These calculated values have been blurred a little, so none is exact

formula, system, method, association energy for B_C(-1) + Si_C(0) → B_C–Si_C(-1) [eV]
4H-SiC, substitutional Si on the C site and B on the C sublattice side by side, approximate HSE06, -0.24